To the reader: each result here is what a machine-learned model estimates the named functional would give, not a calculation or measurement. Some random noise has been added.

In ML-estimated HSE06, the defect-pair binding energy associated with a defect pair in germanium with one Pt atom in place of a host Ge atom next to a single Sb atom replacing Ge (remark: all defects neutral) is 1.05 eV.
Checked the ML-estimated HSE06 binding energy (cost of moving the two defects far apart, all species neutral) for an interstitial Zr atom in the first coordination shell of Ru occupying one Ge site in SiGe (F-43m) and got 1.75 eV.
ML-estimated HSE06 puts the neutral binding energy (referenced to the two isolated neutral defects, positive if pairing is favoured) for substitutional Se on the Ge site and substitutional H on neighbouring sites in Ge at 2.4 eV.
ML-estimated HSE06 | a single Zr atom replacing Ge adjacent to Zr occupying one Ge site in germanium | defect-pair binding energy (all species neutral, positive for attraction) | about 2.1 eV
Turning to the defect in Ge made by adding the Cl interstitial to the vacancy-dopant cluster N3V (remark: all defects neutral), the ML-estimated HSE06 interstitial trapping energy amounts to 4.36 eV.
This section concerns the Ta_Ge substitutional defect directly beside the B_Ge substitutional defect in SiGe (remark: all defects neutral), whose binding energy in ML-estimated HSE06 is 0.84 eV.
For a vacant site bordered by one Al in substitutional positions in Ge with an interstitial Al atom attached (remark: all defects neutral), the incremental interstitial binding energy at the ML-estimated HSE06 level of theory is 4.7 eV.
Note that the ML-estimated HSE06 total binding energy (fully separated minus clustered, neutral charge states throughout) for a monovacancy with one C and two Sb substituted in its first shell in Ge (Fd-3m) is about 3.43 eV.
Estimated incremental binding energy (separate cluster and interstitial minus the combined complex, all neutral) for the Na_i defect bound to a vacant site bordered by two N in substitutional positions in germanium (ML-estimated HSE06): about 3.2 eV.
For the capture energy (drop in energy on adding one neutral interstitial to the neutral cluster) of the ZnV complex in silicon with an interstitial N atom attached, ML-estimated HSE06 yields 4.3 eV.
For a system consisting of Mn at a site normally held by Ge directly beside the Co interstitial in SiGe (F-43m), the ML-estimated HSE06 association energy (energy released on pairing, with all species neutral) is about 1.86 eV.
Q: What is the ML-estimated HSE06 neutral-pair binding energy (positive when the pair is more stable than its separate neutral parts) for a pair of adjacent defects in Si comprising substitutional Al on the Si site and In substituting for Si? A: about 0.22 eV.
According to ML-estimated HSE06, the incremental interstitial binding energy for the vacancy-dopant cluster Ga2V in Ge with interstitial Cl attached (remark: all defects neutral) equals about 3.8 eV.
Here the pair binding energy (neutral charge states, negative if unbound) for substitutional Sb on the Si site in the first coordination shell of a single O atom replacing Si in SiGe (F-43m) is given by ML-estimated HSE06 as 0.9 eV.
The entry for a pair of adjacent defects in Si (Fd-3m) comprising a substitutional Sc atom and an interstitial Cu atom records the ML-estimated HSE06 neutral-pair binding energy (positive when the pair is more stable than its separate neutral parts) as 2.85 eV.
The cumulative binding energy obtained with ML-estimated HSE06 for a vacant site bordered by two N and one Zn in substitutional positions in Si (Fd-3m) (remark: all defects neutral) is 6.2 eV.
